Properties predicted by machine learning for possibly hypothetical materials:

* NaLaO2 (R-3m): ML-DFT (r2SCAN) V/N 16.1 Å3/atom
* BeS(111)B [F-43m]/CaF2(110) [Fm-3m] heterojunction: ML-r²SCAN+rVV10 with HSE06 band edges CBM of BeS relative to CaF2 -0.92 eV
* Pt4Cu3Ga2 (C2221): ML-DFT (r2SCAN) D_calc 14.8 g/cm3
* Zn2Fe3Co9Ir6Au16 (R3): ML-DFT (r2SCAN) cohesive energy E_c 4.29 eV per atom
* K5OsO6 (C2/m): ML-DFT (r2SCAN) Curie-Weiss temperature θ_CW 43 K
* Sr3PdAl (Pmmn): ML-DFT (r2SCAN) D_calc 3.83 g/cm3
* Sr4HfZn5 (P4/mmm): ML-DFT (r2SCAN) reflectance at a wavelength of 550 nm 53.9 %
* Ca2AgAu3Zn4 (Cmme): ML-DFT (r2SCAN) R_min at the reflectivity dip 70.1 %
* Sr3N2 (C2/m): ML-r²SCAN with spin–orbit coupling spin-splitting coefficient α_CB 0.0000 eV Å
* Cr(110) on Si-ended Ti3SiC2(0001) (312 MAX structure): ML-r²SCAN+rVV10 (remark: this method failed a lab check) min(W_sep, 2γ_metal) 4.16 J m-2
* Li3CuTe2 (P-4m2): ML-r²SCAN+rVV10 energy separation ΔE to the next valence band 0.001 eV
* Ni5AlLa6 (Cmmm): ML-DFT (r2SCAN) imaginary part of the interband dielectric function at 1.5 eV 21.0
* PaOI (P1): ML-DFT (r2SCAN) average phonon frequency ⟨ω⟩ 187 1/cm
* C24H20Cl2Ta4 (P-1): ML-r²SCAN+rVV10 shifted to the HSE06 gap 589 nm absorption coefficient due to k-conserving transitions 0.0 per μm
* LuCo4Ge2 (P42/mnm): ML-DFT (r2SCAN) V/N 14.0 Å3/atom
* LiNi2(PO4)3 (R-3): ML-r²SCAN+U predicted smallest direct band-gap energy E_g,dir 0.93 eV
* RhZnAs2 (C2/m): ML-DFT (r2SCAN) imaginary part of the interband dielectric function at 5 eV 10.9
* a-Zn35.2Ga6.8W3.2O54.9: ML-r²SCAN+rVV10 (remark: a learned potential made the glass) average cation coordination number 4.30
* K2Ta2(HP5O16)(PO4)2 (P21/m): ML-DFT (r2SCAN) energy separation ΔE to the next valence band 0.000 eV
* Y7Co3Si6Mo3C4 (Cm): ML-DFT (r2SCAN) imaginary part of the interband dielectric function at 0.75 eV 31.8
* ordered AlSb0.6As0.4 (P-421c): ML-r²SCAN+rVV10 and r²SCAN polaronic hole mass 0.44 m_e
* ordered Ta0.5Nb0.5S4 (R-3m): ML-r²SCAN+rVV10 binding energy per atom relative to free atoms (SOC included) 4.67 eV per atom
* CsYbF4 (I41/a): ML-DFT (r2SCAN) phonon free energy at 200 K 16.6 meV/atom
* Li2HfS3 (P-1): ML-hybrid DFT (HSE06) predicted smallest direct band-gap energy E_g,dir 2.78 eV